Estimated by a model fitted to DFT

1. P4/mbm Mo3B2(100) on I4/mmm Mn2Au(110): estimated r²SCAN+rVV10 W_sep 3.56 J m-2
2. Fd3̄m LaRh₂(100) grown on I4̄2m Cu₂ZnGeS₄(001): estimated r²SCAN+rVV10 (remark: this method failed a lab check: work of separation) W_sep 2.17 J m-2
3. Cmcm YGe(111) grown on Pnma SrNbO₃(010): estimated r²SCAN+rVV10 W_sep 1.75 J m-2
4. P6̄m2 WN(0001) grown on Fd3̄m ZnAl₂O₄(111): estimated r²SCAN+rVV10 (remark: this method failed a lab check: work of separation) W_sep 3.5 J m-2
5. P4/mmm TiAlN₂(001) [rock salt (100)] grown on Im3̄m Li(100): estimated r²SCAN+rVV10 W_sep 1.36 J m-2
6. R3̄m Ti₈C₅(011̄2) grown on I4/mmm Sr₂TiO₄(001): estimated r²SCAN+rVV10 (remark: this method failed a lab check: work of separation) W_sep 1.3 J m-2
7. P31c Ge3N4(10-10) on F-43m InAs(110): estimated r²SCAN+rVV10 W_sep 1.22 J m-2
8. Cmce Ga(001) grown on I4/mmm MoSi₂(110): estimated r²SCAN+rVV10 W_sep 2.26 J m-2
9. Fd3̄m LaRu₂(111) grown on R3̄m Y₂C(0001): estimated r²SCAN+rVV10 W_sep 1.69 J m-2
10. P63/mmc Sr(0001) on P21/c MoO2(100): estimated r²SCAN+rVV10 W_sep 2.19 J m-2
11. Im3̄m Fe(110) grown on Cmcm Nb₂B₃(010): estimated r²SCAN+rVV10 W_sep 4.51 J m-2
12. Pm3̄m ScRh₃(110) grown on R3̄c LaAlO₃(112̄0): estimated r²SCAN+rVV10 (remark: this method failed a lab check: work of separation) W_sep 1.87 J m-2
13. Pm3̄m SrHg(100) grown on Pm3̄m PaIr₃(110): estimated r²SCAN+rVV10 W_sep 3.05 J m-2
14. Pmmn Cu3Al(001) on P-3m1 Ba5Ta4O15(0001): estimated r²SCAN+rVV10 (remark: this method failed a lab check: work of separation) W_sep 0.51 J m-2
15. F4̄3m ScNiBi(110) grown on I4̄2d ZnSnSb₂(110): estimated r²SCAN+rVV10 W_sep 1.88 J m-2
16. P6/mmm NbAu₂(112̄0) grown on P6₃/mcm Hf₅Ge₃(101̄0): estimated r²SCAN+rVV10 W_sep 4.28 J m-2
17. Fd3̄m HfW₂(100) grown on I4/mmm SrGa₄(112): estimated r²SCAN+rVV10 W_sep 3.27 J m-2
18. Pnma Sr₂Si(001) grown on I4/mmm SrO₂(001): estimated r²SCAN+rVV10 W_sep 1.39 J m-2
19. Fm-3m Ni(111) on Pnma Sr2Ge(001): estimated r²SCAN+rVV10 (remark: this method failed a lab check: work of separation) W_sep 1.99 J m-2
20. Mg(0001) on an InTaO₄(010) substrate: estimated r²SCAN+rVV10 (remark: this method failed a lab check: a work of adhesion's change between two substrates) W_sep 1.83 J m-2
21. P3̄m1 CaMg₂N₂(101̄1) grown on Fm3̄m HoN(100): estimated r²SCAN+rVV10 W_sep 1.52 J m-2
22. I4/mcm Nb₅Si₃(100) grown on P6₃/mmc Re(0001): estimated r²SCAN+rVV10 W_sep 4.5 J m-2
23. Fm3̄m ZrN(100) grown on I4/mcm TiSb₂(101): estimated r²SCAN+rVV10 W_sep 1.74 J m-2
24. I4₁/amd In₂S₃(001) grown on I4₁/a BaMoO₄(001): estimated r²SCAN+rVV10 W_sep 0.64 J m-2
25. P6₃/mmc CuS(0001) grown on Pnma TlAgTe(001): estimated r²SCAN+rVV10 (remark: this method failed a lab check: work of separation) W_sep 0.82 J m-2
26. I4/mcm Mo₅Ge₃(101) grown on I4₁/amd TiO₂(101): estimated r²SCAN+rVV10 (remark: this method failed a lab check: work of separation) W_sep 1.64 J m-2
27. Zn(0001) on a Ta₂O₅(110) substrate: estimated r²SCAN+rVV10 (remark: this method failed a lab check: a work of adhesion's change between two substrates) W_sep 0.69 J m-2
28. P4/mmm TiAl(001) grown on P6₃/mmc ScTe(101̄3): estimated r²SCAN+rVV10 W_sep 2.82 J m-2
29. Pm3̄m RuAl(110) grown on Fm3̄m KCl(100): estimated r²SCAN+rVV10 (remark: this method failed a lab check: work of separation) W_sep 0.44 J m-2
30. P63/mmc Os(10-10) on I4/m Ti5Se4(110): estimated r²SCAN+rVV10 W_sep 2.51 J m-2
31. P6₃/mmc PdTe(101̄1) grown on Pnma Ca₂Ge(001): estimated r²SCAN+rVV10 (remark: this method failed a lab check: work of separation) W_sep 1.53 J m-2
32. Fmmm Rb₂P₃(001) grown on F4̄3m SiC(110): estimated r²SCAN+rVV10 W_sep 0.53 J m-2